Rough figures, taken from calculations and perturbed at random.

Within the approximate r2SCAN+rVV10 with HSE06 band edges approximation, the valence offset (film less substrate) for trigonal Te(10-10) on top of trigonal GeO2(10-11) takes the value about 4.3 eV.
The short answer is that the approximate r2SCAN+rVV10 with HSE06 band edges valence offset (film less substrate) for Cmce P(010) on Pmn21 AgCd2GaS4(100) is about 2.17 eV.
Modelling tetragonal RuIn3(001) on top of ferroelectric orthorhombic HfO2(100) with approximate r2SCAN+rVV10 with HSE06 band edges, one finds that the valence offset (film less substrate) is about 4.20 eV.
In the approximate r2SCAN+rVV10 with HSE06 band edges description of I4/mmm Bi2O2Te(112) on P212121 BaSiO3(001), the valence offset (film less substrate) is 3.32 eV.
Checked the approximate r2SCAN+rVV10 with HSE06 band edges valence offset (film less substrate) for R-3m CuCrO2(1-102) on P4/nmm PbBrF(001) and got about 2.05 eV.
Approximate r2SCAN+rVV10 with HSE06 band edges predicts the valence offset (film less substrate) for cubic ZnS(110) on top of hexagonal LiO(11-20) to be 0.6 eV.
